ML estimates for real and hypothetical materials (not first-principles results).

With ML-r2SCAN+rVV10, we obtain for rubidium indium diselenide (space group No. 15) an average electron effective mass of 0.257 m₀.

With ML-r²SCAN, we obtain for PtCaSr3O6 (space group No. 167) an average electron effective mass of 5.5 m₀.

With ML-r2SCAN+U, we obtain for V5Mn2As4O22 (space group No. 2) an average electron effective mass of 8.8 m₀.

Calculations on HfCu2Se3 (space group No. 11) with ML-r2SCAN+rVV10 yield an average electron effective mass of 0.72 m₀.

With ML-r2SCAN+rVV10, we obtain for MgH2Se2 (space group C2/m) an average electron effective mass of 0.39 m₀.

With ML-r²SCAN, we obtain for CaRhO4 (space group I41/a) an average electron effective mass of 3.1 m₀.

Calculations on thallium pentaphosphide (space group No. 26) with ML-r²SCAN yield an average electron effective mass of 0.73 m₀.

Calculations on HgK2PoS8 (space group No. 14) with ML-r2SCAN+rVV10 yield an average electron effective mass of 1.23 m₀.

With ML-r²SCAN, we obtain for CdZnSiTe2Se2 (space group C2) an average electron effective mass of 0.229 m₀.

With ML-r2SCAN+U, we obtain for MnZnF4 (space group No. 14) an average electron effective mass of 0.49 m₀.

With ML-r²SCAN, we obtain for Mg3WN4 (space group Pmn21) an average electron effective mass of 2.8 m₀.

Calculations on AgNa2H3 (space group No. 15) with ML-r²SCAN yield an average electron effective mass of 0.44 m₀.

With ML-r2SCAN+rVV10, without spin-orbit coupling, we obtain for CdPtP2Br2 (space group P-3m1) an average electron effective mass of 0.33 m₀.

With ML-r²SCAN, we obtain for CaBr2O6 (space group No. 43) an average electron effective mass of 2.62 m₀.

Calculations on ScEuN2 (space group No. 129) with ML-r²SCAN yield an average electron effective mass of 1.65 m₀.

With ML-r²SCAN, we obtain for GdSeSb (space group No. 216) an average electron effective mass of 0.223 m₀.